However they are worded, all statements below give machine-learned estimates of the named method's results, not calculations or measurements. Some random noise has been added.

We report the surrogate hybrid DFT (HSE06) total neutral-cluster binding energy for a vacancy with three Sb and one Mg on neighbouring lattice sites in diamond cubic Si as 6.73 eV.
Surrogate hybrid DFT (HSE06) binding energy of the complex (neutral pair from neutral constituents, positive if bound) for the complex formed by substitutional Li and substitutional Y (Li(Ge)–Y(Ge)) in Ge (germanium): 3.2 eV.
For the binding energy E_b (neutral defects, > 0 is attractive) of a nearest-neighbor Pt_Ge–Hf_Ge pair in germanium, surrogate hybrid DFT (HSE06) yields 1.47 eV.
We report the surrogate hybrid DFT (HSE06) binding energy (positive if they attract) (between neutral defects) for the complex formed by S on a lattice site and a N interstitial defect (S(Si)–N(i)) in Si as about 1.6 eV.
[surrogate hybrid DFT (HSE06)] The binding energy (positive if they attract) (between neutral defects) for H on Ge's site next to interstitial Cl in diamond-cubic Ge (Fd-3m) is 2.3 eV.
The binding energy (positive if they attract) (between neutral defects) obtained with surrogate hybrid DFT (HSE06) for the complex formed by substitutional Zn and Li at an interstitial site in silicon is 1.43 eV.
What does surrogate hybrid DFT (HSE06) give for the binding energy (positive if they attract) (between neutral defects) of substitutional C adjacent to an interstitial Au atom in germanium? 0.8 eV.
According to surrogate hybrid DFT (HSE06), the complex binding energy for neutral pair from neutral constituents (positive if bound) for a defect pair of lanthanum at a substitutional site and lanthanum at a substitutional site in Si equals about 1.8 eV.
